Predictions of a model fitted to DFT for known or invented materials (not simulated directly).

Calculations on Ba₂NiSe₃O₉ [No. 2] with ML-r²SCAN+U yield a separation between the lowest conduction band and the next one of the same spin of 0.04 eV.

Calculations on TiFeB₂O₆ [No. 71] with ML-r²SCAN+U yield a separation between the lowest conduction band and the next one of the same spin of 0.02 eV.

With ML-r²SCAN+U, we obtain for Co₅V₆Ti₃Se₈O₁₅ [No. 5] a separation between the lowest conduction band and the next one of the same spin of 0.03 eV.

With ML-r²SCAN+U, we obtain for K₂V₂O₇ (potassium vanadium oxide) [No. 43] a separation between the lowest conduction band and the next one of the same spin of 0.02 eV.